Formula, Theory, Remark, Effective work function of the metal on the dielectric [eV]
a-Al2O3 covered by crystalline HfLu, ML-r2SCAN, a learned potential made the glass; this method failed a lab check, 3.37